Machine-learning estimates, not calculations

| Formula | Theory | Work of separation [J/m²] |
|---|---|---|
| R-3m RbTmO2(10-14) on I-42d SiO2(100) | ML-predicted r²SCAN+rVV10 | 1.76 |